Predictions of a model fitted to DFT for materials that may not exist

| formula | space group | case | theory | work function [eV] |
|---|---|---|---|---|
| TbHfSi2Ge2Pt14 (100) surface | Pmm2 | - | ML-r2SCAN meta-GGA | 4.85 |
| VMn5Al4 (101) surface | P4/mmm | - | ML-r2SCAN meta-GGA | 4.07 |
| Nb5Ga13 (130) surface | Cmmm | - | ML-r2SCAN meta-GGA | 4.30 |
| U2GeAl3 (02-21) surface | R-3m | - | ML-r2SCAN meta-GGA | 3.62 |
| AlVAg3Pd6 (110) surface | C2221 | - | ML-RPBE | 4.32 |
| Ag3Ga3Al2 | C2/m | (110) surface | ML-r2SCAN meta-GGA | 4.30 |
| BaMo6Te6 (10-10) surface | P-6 | - | ML-r2SCAN+rVV10 | 3.26 |
| SrAgRu2O8 | C2/m | (131) surface | ML-r2SCAN meta-GGA | 5.73 |
| Ag13Ge2 (023) surface | P-1 | - | ML-r2SCAN meta-GGA | 4.48 |
| ErFeCu | Imma | (211) surface | ML-r2SCAN meta-GGA | 3.52 |
| Ga7Cd (114) surface | I4/mmm | - | ML-r2SCAN meta-GGA | 4.14 |
| Li2SrSi | Pmmn | (010) surface | ML-r2SCAN meta-GGA | 2.56 |